ML-DFT (r2SCAN) predicts that Mn$_7$Pd$_9$ [I4/mmm, No. 139] has a mean linear CTE at room temperature of 12.8 10⁻⁶/K.
ML-r2SCAN+rVV10 gives Zn3Te2S [P21] a mean linear CTE at room temperature of 8.3 10⁻⁶/K.
ML-r2SCAN, quasi-harmonic to first order predicts that Mg$_2$Al$_6$Sn$_2$O$_{15}$ [P2$_1$2$_1$2$_1$, No. 19] has an average linear CTE at room temperature (r2SCAN) of 5.3 10⁻⁶/K.
ML-DFT (r2SCAN) predicts that Ni4Cu5 [P-3m1] has a mean linear CTE at room temperature of 13.0 10⁻⁶/K.
ML-r2SCAN+rVV10, quasi-harmonic to first order gives CuLaSe$_2$ [I$\bar{4}$2d, No. 122] an average linear CTE at room temperature (r2SCAN) of 12.2 10⁻⁶/K.
ML-DFT (r2SCAN) gives ONi$_5$ [P6/mmm, No. 191] a mean linear CTE at room temperature of 11.4 10⁻⁶/K.
ML-r2SCAN, quasi-harmonic to first order gives Ca$_2$ZrSi$_2$O$_8$ [P2$_1$, No. 4] an average linear CTE at room temperature (r2SCAN) of 8.1 10⁻⁶/K.
ML-r2SCAN, quasi-harmonic to first order gives Ba$_2$La$_4$Sn$_3$Ir$_5$ [P6mm, No. 183] an average linear CTE at room temperature (r2SCAN) of 11.1 10⁻⁶/K.
ML-r2SCAN, quasi-harmonic to first order predicts that AgF [Fm$\bar{3}$m, No. 225] has an average linear CTE at room temperature (r2SCAN) of 21.3 10⁻⁶/K.
ML-DFT (r2SCAN) predicts that TiCoGe$_2$ [Pbam, No. 55] has a mean linear CTE at room temperature of 11.3 10⁻⁶/K.
ML-r2SCAN+rVV10, quasi-harmonic to first order gives CeNb2C3 [C2/m] an average linear CTE at room temperature (r2SCAN) of 6.9 10⁻⁶/K.
ML-r2SCAN, quasi-harmonic to first order gives Pm$_3$Au$_{20}$P$_6$ [Fm$\bar{3}$m, No. 225] an average linear CTE at room temperature (r2SCAN) of 17.0 10⁻⁶/K.
ML-r2SCAN, quasi-harmonic to first order predicts that LaPt3As [P4/nmm] has an average linear CTE at room temperature (r2SCAN) of 11.5 10⁻⁶/K.
ML-DFT (r2SCAN) predicts that Ni3Ge [Pmmn] has a mean linear CTE at room temperature of 12.6 10⁻⁶/K.
ML-DFT (r2SCAN) gives SrCO3·H2O [Cmcm] a mean linear CTE at room temperature of 17.6 10⁻⁶/K.
ML-r2SCAN, quasi-harmonic to first order predicts that Zn2SiSnSb2P2 [R3] has an average linear CTE at room temperature (r2SCAN) of 6.8 10⁻⁶/K.